Estimated by a model fitted to DFT

{"formula": "Pnma SrNbO3(010) on Pnma SrZrO3(101)", "xc": "surrogate r2SCAN+rVV10", "remark": "this method failed a lab check: work of separation", "work of separation per unit area [J/m²]": 2.9}
{"formula": "P-6m2 WC(11-20) on P42/mnm MgF2(100)", "xc": "surrogate r2SCAN+rVV10", "remark": "this method failed a lab check: work of separation", "work of separation per unit area [J/m²]": 0.6}
{"formula": "tetragonal Zr2Ni (101) on rock-salt ThGe (100)", "xc": "surrogate r2SCAN+rVV10", "work of separation per unit area [J/m²]": 2.4}
{"formula": "Cmce Ga(111) on Fm-3m Au(110)", "xc": "surrogate r2SCAN+rVV10", "work of separation per unit area [J/m²]": 2.2}
{"formula": "tetragonal NbTe4 (110) on cubic ScPd3 (110)", "xc": "surrogate r2SCAN+rVV10", "work of separation per unit area [J/m²]": 2.1}
{"formula": "Au (001) in contact with Ni2Si (101)", "xc": "surrogate r2SCAN+rVV10", "remark": "this method has passed no lab check, and failed one on pairs that react", "interface separation energy [J/m²]": 3}
{"formula": "Ir (111) in contact with TaC (001)", "xc": "surrogate r2SCAN+rVV10", "remark": "this method has passed no lab check, and failed one on pairs that react", "interface separation energy [J/m²]": 3.6}
{"formula": "orthorhombic NiGe (001) on orthorhombic AlGaN2 (100) [wurtzite (11-20)]", "xc": "surrogate r2SCAN+rVV10", "remark": "this method failed a lab check: work of separation", "work of separation per unit area [J/m²]": 2}
{"formula": "rhombohedral Y2C (0001) on trigonal AlPO4 (0001)", "xc": "surrogate r2SCAN+rVV10", "remark": "this method failed a lab check: work of separation", "work of separation per unit area [J/m²]": 2.4}
{"formula": "fcc Cu (110) on orthorhombic TcP3 (100)", "xc": "surrogate r2SCAN+rVV10", "remark": "this method failed a lab check: work of separation", "work of separation per unit area [J/m²]": 2.3}
{"formula": "CsCl-type VTc (110) on tetragonal Ni3P (110)", "xc": "surrogate r2SCAN+rVV10", "work of separation per unit area [J/m²]": 4}
{"formula": "monoclinic TaSe3 (10-2) on cubic ZrO2 (110)", "xc": "surrogate r2SCAN+rVV10", "remark": "this method failed a lab check: work of separation", "work of separation per unit area [J/m²]": 0.3}